Machine-learning estimates, not calculations

Within ML-r²SCAN+rVV10, I4/mmm Pt2Si(101) on P63/mmc Ru(0001) is found to have a W_sep of 3.49 J/m².

Within ML-r²SCAN+rVV10, SrNb4O6(001) with a Ta2Ni(110) overlayer is found to have a W_sep of 2.73 J/m².

LaPb3(110) with a BaNb7O9(001) overlayer was studied in ML-r²SCAN+rVV10, where its W_sep equals 1.3 J/m².

LiC(101) with an InSb(110) overlayer was studied in ML-r²SCAN+rVV10, where its W_sep equals 0.26 J/m².

LuMg(111) with a V3Ge(110) overlayer was studied in ML-r²SCAN+rVV10, where its W_sep equals 3.29 J/m².

SrGa4O7(001) with a LaSn3(110) overlayer was studied in ML-r²SCAN+rVV10 (remark: this method failed a lab check: work of separation), where its W_sep equals 1.76 J/m².

Within ML-r²SCAN+rVV10, MgBe2N2(0001) with a ZnGa2O4(111) overlayer is found to have a W_sep of 2.65 J/m².

Within ML-r²SCAN+rVV10, P21/m ZrSe3(101) on Pnma CuSbS2(001) is found to have a W_sep of 0.39 J/m².

Within ML-r²SCAN+rVV10, SnS2(0001) with a CaIn2P2(0001) overlayer is found to have a W_sep of 0.76 J/m².

Within ML-r²SCAN+rVV10, Ta2AlC(0001) with a ZrTe5(021) overlayer is found to have a W_sep of 2.5 J/m².

Ca2Ge(001) with a Ta2B(101) overlayer was studied in ML-r²SCAN+rVV10 (remark: this method failed a lab check: work of separation), where its W_sep equals 2.09 J/m².

Li3Sb(110) with an YIr2(110) overlayer was studied in ML-r²SCAN+rVV10 (remark: this method failed a lab check: work of separation), where its W_sep equals 2.31 J/m².

LaMg(110) with a Pb(110) overlayer was studied in ML-r²SCAN+rVV10, where its W_sep equals 1.66 J/m².

Li3N(10-10) with a ScGe2(010) overlayer was studied in ML-r²SCAN+rVV10 (remark: this method failed a lab check: work of separation), where its W_sep equals 1.77 J/m².

Within ML-r²SCAN+rVV10, RhSi(110) with a Tc(10-10) overlayer is found to have a W_sep of 3.93 J/m².

P6/mmm YCu5(10-10) on P4/mbm Mo3B2(100) was studied in ML-r²SCAN+rVV10, where its W_sep equals 3.44 J/m².